Properties predicted by machine learning for materials that may not exist (not first-principles results)

We ran ML-DFT-HSE06 on amorphous As38Sb27Ge35 (remark: a learned potential made the glass) and found that its predicted band gap (tail states excluded) is 1.39 eV.

When melt-quenched amorphous In23.6La12.2Te3.5O60.7 is calculated with ML-r2SCAN+rVV10 (remark: a learned potential made the glass), the Young's modulus E is 85 GPa.

We ran ML-r2SCAN+rVV10 on amorphous Co41Al33Si26 oxide (remark: a learned potential made the glass) and found that its Young's modulus E is 97 GPa.

We ran ML-DFT-r2SCAN on SrTi(AsO4)2 in C2/c and found that its hole effective mass is 4.2 mₑ.

We ran ML-DFT-r2SCAN on monoclinic ordered Mg1.875Zn0.125C in C2/m, monoclinic (remark: without LO-TO splitting) and found that its highest-frequency Γ mode without LO–TO splitting is 687 cm^-1.

When tetragonal AlCuAu2 in I-4m2, tetragonal is calculated with ML-DFT-r2SCAN, the predicted band-gap energy is 0.00 eV.

When P and Pd on each other's sites in tetragonal Pd21P8 in I41/a, tetragonal (charge: 0) is calculated with ML-DFT-r2SCAN, the defect formation energy E_form of a closely spaced antisite pair is 2.39 eV.

We ran ML-r2SCAN+rVV10 on the (170) surface of orthorhombic ZnZr3P in Cmcm, orthorhombic and found that its surface energy σ is 2.01 J/m².